Machine-learning estimates, not calculations

Compound & Method & Work of separation (WoS) [J/m2] \\
\hline
monoclinic yttrium niobate (221̄)/cubic aluminum phosphide (111)B interface & ML-r2SCAN+rVV10 & 1.34 \\
hexagonal hafnium(0001)/tetragonal dititanium nitride (111) interface & ML-r2SCAN+rVV10 & 4.2 \\